Surrogate-model predictions.

* La2InTe [R3], neutral In vacancy, In-rich: ML-r2SCAN formation energy 1.90 eV
* yttrium indium oxide Y3InO6 [Ia-3], neutral O-site vacancy (V_O), in the oxygen-rich limit: ML-HSE06 formation energy 5.17 eV
* intermetallic La4RhPt2 [C2/m], neutral Rh-site vacancy (V_Rh), in the rhodium-rich limit: ML-r2SCAN formation energy 2.00 eV
* intermetallic YMgRh3Zn [R3m], neutral Rh-site vacancy (V_Rh), in the rhodium-rich limit: ML-r2SCAN formation energy 1.47 eV
* KTaP2S6(P2S7) [Cm], neutral K-site vacancy (V_K), in the potassium-rich limit: ML-r2SCAN formation energy 4.44 eV
* radium calcium tungsten oxide RaCa7W8O32 [P1], neutral O-site vacancy (V_O), in the oxygen-rich limit: ML-r2SCAN formation energy 4.96 eV
* CaCSeO5 [Pbca], neutral O-site vacancy (V_O), in the oxygen-rich limit: ML-r2SCAN formation energy 2.39 eV
* intermetallic MgPd2Cu [I4/mmm], neutral Cu-site vacancy (V_Cu), in the copper-rich limit: ML-r2SCAN formation energy 1.10 eV
* barium lanthanum oxide BaLaO [P4/nmm], neutral O-site vacancy (V_O), in the oxygen-rich limit: ML-r2SCAN formation energy 6.65 eV
* lanthanum nickel nitride La2NiN [Cmcm], neutral N-site vacancy (V_N), in the nitrogen-rich limit: ML-r2SCAN formation energy 3.23 eV
* intermetallic Mg3RhIn [Cmcm], neutral Mg-site vacancy (V_Mg), in the magnesium-rich limit: ML-r2SCAN formation energy 1.13 eV
* intermetallic PrMgPt [Pmn2_1], neutral Pt-site vacancy (V_Pt), in the platinum-rich limit: ML-r2SCAN formation energy 2.96 eV
* thorium manganese nitride Th14Mn10N25 [Immm], neutral N-site vacancy (V_N), in the nitrogen-rich limit: ML-r2SCAN formation energy 1.42 eV
* Mo2SiNi3 [Cmc21], neutral Si vacancy, Si-rich: ML-r2SCAN formation energy 3.51 eV
* CsYZnTe3 [Cmcm], neutral Te vacancy, Te-rich: ML-r²SCAN+rVV10 formation energy 2.93 eV
* intermetallic Re4MnBi2 [I4/mmm], neutral Mn-site vacancy (V_Mn), in the manganese-rich limit: ML-r2SCAN formation energy 1.80 eV
* zinc titanium oxide Zn3Ti2O7 [Cmc2_1], neutral O-site vacancy (V_O), in the oxygen-rich limit: ML-r2SCAN formation energy 4.67 eV
* Sr2Ba2MnFe3O12 [Pm], neutral O-site vacancy (V_O), in the oxygen-rich limit: ML-r²SCAN+U formation energy 0.25 eV
* Ge2Nb2N5 [P4/mbm], neutral N-site vacancy (V_N), in the nitrogen-rich limit: ML-r2SCAN formation energy 0.66 eV
* LaCo2AsS [Cmcm], neutral As-site vacancy (V_As), in the arsenic-rich limit: ML-r2SCAN formation energy 3.36 eV
* Si2Mo3Se5O11 [Pc], neutral Se-site vacancy (V_Se), in the selenium-rich limit: ML-r2SCAN formation energy 0.65 eV
* lithium mercury oxide Li6Hg2O [Fm-3m], neutral O-site vacancy (V_O), in the oxygen-rich limit: ML-r2SCAN formation energy 5.79 eV
* BaLu2O4 [Pnma], neutral O vacancy, O-rich: ML-r2SCAN formation energy 6.98 eV
* Ba3Rh4Ge4 [I-43m], neutral Ge vacancy, Ge-rich: ML-r2SCAN formation energy 2.74 eV
* indium vanadium oxide In3V8O17 [C2/m], neutral O-site vacancy (v_O), in the oxygen-rich limit: ML-r2SCAN formation energy 4.18 eV
* barium lanthanum europium nitride Ba6La5Eu9N5 [P3], neutral N-site vacancy (V_N), in the nitrogen-rich limit: ML-r2SCAN formation energy 2.82 eV
* C6O8PbCl2N2 [P2_1/m], neutral Cl-site vacancy (V_Cl), in the chlorine-rich limit: ML-r²SCAN+rVV10 formation energy 1.77 eV
* SmO(OH) [P2_1/m], neutral O-site vacancy (V_O), in the oxygen-rich limit: ML-r2SCAN formation energy 4.03 eV
* SrPtAs2O5 [Cmc21], neutral O vacancy, O-rich: ML-r2SCAN formation energy 2.76 eV
* potassium silver antimonide K3Ag3Sb2 [R-3m], neutral Ag-site vacancy (V_Ag), in the silver-rich limit: ML-r2SCAN formation energy 1.15 eV
* lanthanum yttrium nitride LaY3N4 [Pmn2_1], neutral N-site vacancy (V_N), in the nitrogen-rich limit: ML-r2SCAN formation energy 3.42 eV
* ruthenium boride Ru2B3 [P6_3/mmc], neutral B-site vacancy (V_B), in the boron-rich limit: ML-r2SCAN formation energy 1.23 eV